Rough figures, taken from calculations and perturbed at random.

Approximate r2SCAN | the F impurity in Ti at T = 900 K | minimum segregation energy | about 0.23 eV
Estimated minimum segregation energy for Mg in Al at 850 K (approximate r2SCAN): about -0.27 eV.
The table lists the approximate r2SCAN minimum segregation energy for the Os impurity in Pd at T = 500 K as about -0.75 eV.
With the approximate r2SCAN functional, the minimum segregation energy for the Ti impurity in Ni at T = 900 K works out to about -0.49 eV.
Here the minimum segregation energy for the C impurity in Cu at T = 700 K is given by approximate r2SCAN as about -1.0 eV.
Q: What is the approximate r2SCAN minimum segregation energy for W in Ni at 700 K? A: -0.32 eV.
Checked the approximate r2SCAN minimum segregation energy for Se in Ta at 600 K and got -2.76 eV.
This section concerns the P impurity in Al at T = 800 K, whose minimum segregation energy in approximate r2SCAN is -0.75 eV.
When the Cd impurity in Ta at T = 550 K is treated with approximate r2SCAN, the minimum segregation energy is about -0.3 eV.
The approximate r2SCAN number for the minimum segregation energy of the Hg impurity in Au at T = 650 K is -0.2 eV.
